Values estimated by a neural network for real and hypothetical materials (not calculations).

## Bi1 Hf8 O32 Zr7 (space group No. 8)
ML-r2SCAN results
bulk modulus: 197 GPa

## Al1 Cr1 S3 (space group No. 36)
ML-r2SCAN+rVV10 results
estimated band gap: 1.55 eV

## CaHgZn2S4 (space group I-42m)
ML-r2SCAN results
mean lattice thermal conductivity with one isotope of each element at 300 K by the Boltzmann equation in r2SCAN: 1.75 W/(m K)

## aluminum nitride (space group No. 186), Co(Al)
ML-HSE06 results
remark: further charges may be stable
transition level above valence band (+1/0): 0.66 eV

## Al0.6Si0.2Sc0.2OxNy glass (N/(N+O) = 0.5)
ML-r2SCAN with HSE06's shift results
remark: a learned potential made the glass; this method failed a lab check
estimated Tauc gap: 4.35 eV

## I6 Sn1 V2 (space group No. 162)
ML-r2SCAN+rVV10, quasi-harmonic to first order results
mean linear thermal expansion at 300 K by r2SCAN: 19.8 10⁻⁶/K

## Ag4 Ba1 In1 (space group No. 216)
ML-PBEsol+SOC results
resistivity at 300 K: 43.2 μΩ cm

## Al1 Ga1 Ra1 Se4 (space group No. 125)
ML-r2SCAN results
electronic permittivity: 5.02

## Ca1 Mg3 Nb5(111) surface (space group No. 99)
ML-r2SCAN results
surface energy: 1.24 J/m²

## ZrC (100)–monolayer GaTe interface
ML-r2SCAN+rVV10 with HSE06 band edges results
remark: this method failed a lab check
electron barrier: 0.49 eV

## Ni1 Te2 Ti6 (space group No. 189)
ML-r2SCAN results
bulk modulus: 128 GPa

## TaMoC2 (space group P63/mmc), (11-28) surface
ML-r2SCAN results
work function: 4.07 eV

## PdZn/CdSe (0001)
ML-r2SCAN results
interface energy: 0.84 J/m²

## HfS5 (space group P-4)
ML-r2SCAN results
mean linear thermal expansion at 300 K: 14.2 ppm/K

## amorphous Sn38In26Si20Mg16 oxide
ML-r2SCAN+rVV10 results
remark: a learned potential made the glass
Young's modulus: 109 GPa

## Bi1 Dy2 O2 (space group No. 58)
ML-r2SCAN results
plasma frequency: 4.52 eV

## Ga2 Si3 Y3 (space group No. 108)
ML-r2SCAN results
plasma frequency: 3.03 eV

## Au4 Pa3 Zn2 (space group No. 12)
ML-r2SCAN results
plasma frequency: 2.72 eV

## TiIr3 (100) contact to TiP2S6 (110)
ML-r2SCAN+rVV10 with HSE06 band edges results
remark: this method failed a lab check
electron barrier: 0.72 eV

## ZrO2-HfO2-Al2O3-SiO2 glass (27.3 mol% HfO2, 18.2 mol% SiO2 and 13.6 mol% Al2O3, balance ZrO2)
ML-r2SCAN+rVV10 results
remark: a learned potential made the glass
density: 5.52 g/cm³

## GaAsSb (50% Sb)/InAlP (56.25% In) heterojunction, strained to GaSb (110)
ML-HSE06+SOC results
remark: this method failed a lab check
hole barrier from the first layer into the second: 0.77 eV

## Pb (111)–monolayer MoSe2 interface
ML-r2SCAN+rVV10 with HSE06 band edges results
remark: this method failed a lab check
electron barrier: 0.48 eV

## W3Ga on amorphous ZrO2
ML-r2SCAN results
remark: a learned potential made the glass; this method failed a lab check
effective work function: 4.10 eV

## LaAl0.75Sc0.25O3/NaTa0.5Sb0.5O3 on LaAlO3(001)
an ML model of a dielectric-dependent hybrid+SOC results
remark: this method failed a lab check
hole barrier from the first layer into the second: 0.74 eV

## HfSiNF4 (space group Fm-3m), (210) surface, from the bulk band edges
ML-HSE06 results
ionization potential: 5.49 eV

## amorphous Ge90Ta10 oxynitride with 27% N
ML-r2SCAN results
remark: a learned potential made the glass
formation energy: -1.71 eV/atom

## yttrium dititanate (space group No. 14), Nb(Ti)
ML-r2SCAN with HSE06 band edges results
remark: further charges may be stable
transition level above valence band (+1/0): 4.45 eV

## bilayer TaSe4I
ML-r2SCAN+rVV10 results
remark: this method failed a lab check
work of separation: 0.271 J/m²

## O6 Rb1 Ru1 Te1 (space group No. 149), C(O)
ML-r2SCAN with HSE06 band edges results
remark: further charges may be stable
transition level above valence band (+1/0): 1.55 eV

## calcium indate (space group No. 227)
ML-r2SCAN results
mean electron mass: 0.31 electron masses

## V3Sn on InAs(001)
ML-r2SCAN results
interface energy: 0.54 J/m²

## P4mm BaTiO3(110) on I41/amd HfSiO4(101)
ML-r2SCAN+rVV10 with HSE06 band edges results
valence offset (film less substrate): 0.37 eV